Estimates for ideal, clean interfaces

1. Pm-3m TbHg(100) on P63/mmc Nd(0001): ML-estimated r2SCAN+rVV10 interface separation energy 2.26 J/m^2